# Output of a DFT surrogate for real and hypothetical materials (not simulated directly)

NiPdTeO6 (space group P1), O vacancy
functional: ML-r2SCAN with HSE06 band edges
remark: further charges may be stable
acceptor ionization energy (0/-): 1.8 eV

rhombohedral Ge₃Te₅Pb₂ (space group R3̄m, rhombohedral)
functional: ML-r2SCAN+rVV10
estimated band gap E_g: 0.4 eV

Fe₃Zr gate on a-ZrO₂
functional: ML-r2SCAN
remark: a learned potential made the glass
rigid work of separation: 3.4 J/m2

YAgTeSe (space group Cmm2)
functional: ML-r2SCAN+rVV10
remark: without LO-TO splitting
highest phonon wavenumber at q = 0 (without LO–TO splitting): 186 cm⁻¹

tetragonal CsLiBrCl (space group P4/nmm, tetragonal)
functional: ML-r2SCAN+rVV10
elastic shear modulus: 9 GPa

KFe7GeN2 (space group Cmcm), (110) surface
functional: ML-r2SCAN
work function: 2.9 eV

AlAsSb (81.25% Sb)/AlSb interface on a (001) GaSb substrate
functional: ML-HSE06 + spin-orbit coupling
remark: this method failed a lab check
valence-band edge of AlAs₀.₁₈₇₅Sb₀.₈₁₂₅ above that of AlSb: -0.1 eV

orthorhombic yttrium molybdate (Y₂Mo₃O₁₂) (space group Pba2, orthorhombic), V_{O}
functional: ML-DD-RSH-CAM
remark: further charges may be stable
(+/0) charge transition level above the VBM: 5.8 eV

non-crystalline Se₄₁Sb₃₇Ge₂₂
functional: an ML model of a learned potential
ρ: 5.2 g/cm3

a-Co₇₀B₂₆Y₄
functional: ML-r2SCAN
remark: a learned potential made the glass
ΔE_form: 0.0 eV/atom

TiCa gate on a-SiO₂
functional: ML-r2SCAN
remark: a learned potential made the glass; this method failed a lab check
effective work function (EWF): 3.0 eV

Ni₃Ge(100)/Cu₂WS₄(001) interface
functional: ML-r2SCAN+rVV10 with HSE06 band edges
remark: this method failed a lab check
n-type SBH: 0.8 eV

triclinic H₃₇C₂₈NO₆ (001) (space group P1̄, triclinic), from the bulk band edges
functional: ML-r2SCAN
ionisation energy: 4.9 eV

hexagonal Y₅Sc₂Ga₃O₁₅ (space group P6₃cm, hexagonal)
functional: ML-r2SCAN
estimated band gap E_g: 3.7 eV

RbSc3O5 (space group R32), Ca on Rb's site
functional: ML-HSE06
remark: further charges may be stable
(+/0) charge transition level above the VBM: 4.9 eV

monoclinic Na₂VF₈ (space group C2/m, monoclinic)
functional: ML-HSE06
estimated band gap E_g: 3.6 eV

trigonal Y₃GaAl₂ (space group P3̄m1, trigonal)
functional: ML-r2SCAN
elastic shear modulus: 37 GPa

β-(Al₀.₂₅Ga₀.₇₅)₂O₃/β-Al₀.₇₅In₀.₂₅GaO₃ interface on a (001) β-In₀.₅Ga₁.₅O₃ substrate
functional: an ML model of a dielectric-dependent hybrid + spin-orbit coupling
remark: this method failed a lab check
conduction-band edge of β-Al₀.₇₅In₀.₂₅GaO₃ above that of β-Al₀.₅Ga₁.₅O₃: 0.1 eV

Tc (space group P63/mmc), dilute Mn solute
functional: ML-r2SCAN
heat of solution with respect to the pure elemental solute: 0.0 eV

amorphous B79Al21 oxide
functional: ML-r2SCAN+rVV10
remark: a learned potential made the glass
ΔE_form: -2.7 eV/atom

BaPd4As2 (space group P42/mnm), (201) surface
functional: ML-r2SCAN
specific surface energy: 0.9 J/m2

tetragonal Al₃AuO (101) (space group I4/mcm, tetragonal)
functional: ML-r2SCAN
work function: 4.4 eV

non-crystalline Al₂O₃-TeO₂ (molar ratio 41.8:58.2)
functional: ML-r2SCAN with HSE06's shift
remark: a learned potential made the glass; this method failed a lab check
estimated optical band gap (Tauc): 4.0 eV

hexagonal As₅P₁₀C₉N₃ (space group P6₃/mmc, hexagonal)
functional: ML-DD-RSH-CAM
estimated band gap E_g: 1.9 eV

triclinic NiSn₂O₅ (space group P1̄, triclinic)
functional: ML-r2SCAN+U and HSE06
high-frequency dielectric constant: 4.1

orthorhombic LiGa₆Sb₆I (space group Pmn2₁, orthorhombic)
functional: ML-r2SCAN+rVV10
bulk modulus B: 44 GPa

orthorhombic CuMg₁₄ZnS₁₆ (space group Pmmm, orthorhombic)
functional: ML-HSE06
estimated band gap E_g: 0.8 eV

non-crystalline GeO₂-Ga₂O₃ (molar ratio 70.1:29.9)
functional: ML-r2SCAN
remark: a learned potential made the glass
DC dielectric constant: 9

tetragonal Ba₂ZnF₆ (space group I4/mmm, tetragonal), O_{F}
functional: ML-r2SCAN with HSE06 band edges
remark: further charges may be stable
acceptor ionization energy (0/-): 2.5 eV

Pnma Sb2Se3(100) on C2/m Y2Si2O7(110)
functional: ML-r2SCAN+rVV10 with HSE06 band edges
valence-band edge of Sb₂Se₃ above that of Y₂Si₂O₇: 2.4 eV

tetragonal CsPu₂Ga₆PIr (space group P4/nmm, tetragonal)
functional: ML-vdW-DF3-opt2
estimated band gap E_g: 0.0 eV

rhombohedral antimony (Sb) (space group R3̄m, rhombohedral), dilute Si solute
functional: ML-r2SCAN+rVV10
heat of solution with respect to the pure elemental solute: 0.7 eV